These calculated values have been blurred a little, so none is exact

When Hf substituting for Al in the first coordination shell of a single Al vacancy in α-Al2O3 is calculated with approximate HSE06, the -1/-2 level, VBM-referenced is 1.49 eV.
We ran approximate HSE06 on substitutional In on the Hf sublattice paired with a Ta atom occupying a Hf site in monoclinic HfO2 and found that its -1/-2 level relative to the VBM is 5.23 eV.
When Cl at a site normally held by C as a nearest neighbour of substitutional P on the Si site in 4H-SiC is calculated with approximate HSE06, the (+2/+1) level measured from the valence band maximum is 2.16 eV.